ML estimates for known or invented materials (not calculations)

Na4Sr5Tl2Ge14N24 (P-31m)
functional: ML-DFT-PBEsol
elastic shear modulus: 68 GPa

C14H9IN2 (P-1)
functional: ML-r2SCAN and r2SCAN+rVV10
static dielectric constant ε0: 4.26

stannite Cu2CdSnTe4(101)/rhombohedral Ca2Pt3O8(0001) interface
functional: ML-r2SCAN+rVV10
remark: this method failed a lab check
interfacial work of separation: 0.67 J/m2

CuMnSnSe4 (Imma)
functional: ML-DFT (r2SCAN)
elastic shear modulus: 24.3 GPa

Ce3AlS6 (Cmc21), interstitial S, in the growth that favours it most
functional: ML-r2SCAN+rVV10 with HSE06 band edges
remark: further charges may be stable
formation energy with the Fermi level at midgap: 1.05 eV

indium tin gallium oxide glass (Sn/(In+Sn+Ga) = 0.33, Ga/(In+Sn+Ga) = 0.22)
functional: ML-r2SCAN+rVV10
remark: a learned potential made the glass
gravimetric density: 6.50 g/cm³

HfPtAl2 (Pnma)
functional: ML-DFT (r2SCAN)
formation energy: -0.91 eV atom⁻¹

MgAg2Pt (Fm-3m), (110) surface plane
functional: ML-RPBE
DFT (RPBE) adsorption energy for Cl*: -1.11 eV